Surrogate-model predictions

Q: What does ML-DFT-HSE06 give for Au on Si's site next to B on Si's site in 4H-SiC in P63mc (remark: shallow levels aren't counted)?
A: The trap level E_t − E_v (−/0) is 0.7 eV.

Q: What does estimated DFT-HSE06 give for a complex of interstitial N and a substitutional Ba impurity at the Hf site in baddeleyite-type HfO2?
A: The E_b (positive means attraction) for (Ba_Hf–N_i)′ from Ba_Hf′′ + N_i^{•} is 1.45 eV.

Task: estimate the ML-DFT-HSE06 result for a complex of interstitial Li and a substitutional As atom in cubic diamond (C).
Answer: E_b (positive means attraction) for p-type limit, E_F = E_v -1 eV

Task: estimate the surrogate DFT-HSE06 result for C migration by the interstitial mechanism in GeO2 in P42/mnm (rutile, charge 0).
Answer: migration barrier 1.74 eV

Q: What does surrogate DFT-HSE06 give for Be on Hf's site next to Sr on Hf's site in HfZrO4 in Pc (an ordered alloy) (remark: shallow levels aren't counted)?
A: The trap level E_t − E_v (4−/2−) is 2.11 eV.

Task: estimate the surrogate DFT-HSE06 result for a complex of a substitutional Si impurity at the Ga site and a substitutional Si impurity at the Ga site in beta-Ga2O3 in C2/m.
Answer: E_b (positive means attraction) for (Si_Ga–Si_Ga)^{••} from Si_Ga^{•} + Si_Ga^{•} -0.3 eV

Q: What does ML-DFT-HSE06 give for a complex of interstitial vanadium and a substitutional Au atom in Ge-I?
A: The E_b (positive means attraction) for (Au_Ge–vanadium_i)^{×} from Au_Ge′ + vanadium_i^{•} is 1.41 eV.

Q: What does surrogate DFT-HSE06 give for a complex of a substitutional W impurity at the Ga site and a substitutional Sb impurity at the Ga site in wurtzite GaN in P63mc?
A: The E_b (positive means attraction) for n-type limit, E_F = E_c is 0.56 eV.

Task: estimate the estimated DFT-HSE06 result for a complex of a substitutional Te impurity at the S site and a substitutional P impurity at the S site in 2H-MoS2.
Answer: E_b (positive means attraction) for E_F = E_v + E_g/2 0 eV

Task: estimate the ML-DFT-HSE06 result for a complex of a substitutional Te impurity at the O site and a substitutional Al impurity at the Sc site in C-type Sc2O3.
Answer: E_b (positive means attraction) for (Al_Sc–Te_O)^{••••} from Al_Sc^{×} + Te_O^{••••} 1.74 eV

Task: estimate the ML-estimated DFT-HSE06 result for a complex of a substitutional Na impurity at the Al site and a substitutional Mg impurity at the Al site in θ-Al2O3.
Answer: E_b (positive means attraction) for neutral pair from neutral constituents 0.84 eV

Task: estimate the ML-predicted DFT-HSE06 result for a complex of a vacant N site and a substitutional Te impurity at the O site in sinoite (Si2N2O).
Answer: E_b (positive means attraction) for (Te_O–Va_N)^{×} from Te_O^{×} + Va_N^{×} 1.49 eV